compound; symmetry; functional; result
YZr3In8; R3m, #160; ML-r²SCAN; plasma frequency 2.52 eV
Ga6Cu11Sn2Te3S10; Pmmn; ML-r²SCAN; plasma frequency 1.96 eV
MgNiSn3; Cmmm, #65; ML-r²SCAN; plasma frequency 4.68 eV
CaAuAg; I-4m2; ML-r²SCAN; plasma frequency 4.94 eV
CaCuAl; P-62m, #189; ML-r²SCAN; plasma frequency 4.82 eV
Nb8MgNi2; C2/m, #12; ML-r²SCAN; plasma frequency 2.99 eV
Ni2CuAgN; P4/mmm, #123; ML-r²SCAN; plasma frequency 3.59 eV
Al2V9Ir9Rh4; C2/m, #12; ML-r²SCAN; plasma frequency 2.78 eV
Y3Zn3Al; C2/m, #12; ML-r²SCAN; plasma frequency 2.64 eV
Sc6PtAu5; Immm, #71; ML-r²SCAN; plasma frequency 4.89 eV
Na2TcPb; F-43m, #216; ML-r²SCAN; plasma frequency 3.77 eV
Ti6PtGa5; Immm; ML-r²SCAN; plasma frequency 2.99 eV
Re3FeCo4; Amm2, #38; ML-r²SCAN; plasma frequency 2.57 eV
La3Mg11; Immm, #71; ML-r²SCAN; plasma frequency 2.58 eV
La2Y15Mg3Co10; P4/mmm; ML-r²SCAN; plasma frequency 2.44 eV
V8GaC4; C2/m, #12; ML-r²SCAN; intraband plasma energy at the r2SCAN level 2.38 eV
SrHfP; P4/nmm, #129; ML-r2SCAN+rVV10; plasma frequency 2.63 eV
Al4CuIn; P4/mmm, #123; ML-r²SCAN; plasma frequency 7.18 eV
LaNiIr2Al4; R-3m, #166; ML-r²SCAN; plasma frequency 4.15 eV
Ti6Ni3P4; P-62m; ML-r²SCAN; plasma frequency 2.23 eV
NbNi14Sb; P4/mmm, #123; ML-r²SCAN; plasma frequency 2.62 eV
Y2AuSb; P4/mmm, #123; ML-r²SCAN; plasma frequency 3.90 eV
Y6C2Se3S; C2/m, #12; ML-r²SCAN; plasma frequency 3.52 eV
Ti3Ru5O4; Pm, #6; ML-r²SCAN; plasma frequency 3.28 eV